Surrogate-model predictions

Sr (111) on top of Ta2O5 (100) was studied in estimated r²SCAN+rVV10 (remark: this method failed a lab check: a work of adhesion's change between two substrates), where its work of separation equals 1.35 J/m².